Values estimated by a neural network (not simulated directly).

According to ML-r2SCAN+rVV10, C₂₂H₂₄S₂O₆ (P1) has a VB1–VB2 splitting of 0.24 eV.